Estimates, from a fitted model

Columns: ML-estimated atomic volume Ω [Å^3]; ML-estimated formation enthalpy [eV/at.]; ML-estimated bulk modulus [GPa]; ML-estimated highest zone-centre phonon frequency [cm⁻¹]; ML-estimated modulus of rigidity [GPa]
AlSr3N: 28.3, -0.55, 40.9, 293, 23.5
SbC4BrS10: 23.8, 0.07, 11.2, 1346, 6.3
SrAs3Mo2O12 (R-3c): 14.40, -1.91, 47.6, 957, 27.4
GaMo2.94Pd0.06: 15.12, -0.17, 236, 290, 124
Rb6Nd2BPt3C7: 24.3, -0.25, 45.2, 2074, 20.1
Lu2ZnSe4 (#227): 25.5, -1.68, 66, 233, 26.0
B14Co6Mg2Pr: 9.16, -0.39, 203, 871, 138
EuKBr3 (#127): 35.9, -2.25, 18.7, 166, 8.9
Cs2Mg2Si6S15: 25.2, -1.16, 22.9, 646, 12.5
Na0.32Li0.68VO3 (#15): 12.72, -2.42, 40.9, 998, 23.6
B0.94P0.06: 7.88, -0.19, 187, 1165, 189
Sr2CdN2: 20.2, -0.55, 67, 568, 36.3
Na3Ag3Zn2Si2P6: 19.59, -0.39, 56, 461, 28.0
CaGa2Pd2: 18.59, -0.75, 93, 224, 26.5
ErAlS2O: 16.62, -2.47, 108, 610, 54
V4H8BaO7 (P-1): 9.31, -1.58, 62, 2514, 40.5
In2Cu2SiAsS5: 21.0, -0.62, 57, 506, 26.4
TlLiTe2: 30.5, -0.52, 25.1, 314, 9.1
Sm4Ir (#141): 29.2, -0.44, 50, 137, 21.3
Ba2La2Ge4O11: 14.63, -2.75, 102, 767, 48.5
La3TaO7: 14.93, -3.68, 124, 810, 70
NaScSiO4: 11.79, -3.27, 110, 976, 59
SrIn2Hg2O6: 14.70, -1.59, 117, 655, 36.6
Ti3Pb: 18.38, -0.23, 105, 248, 38.0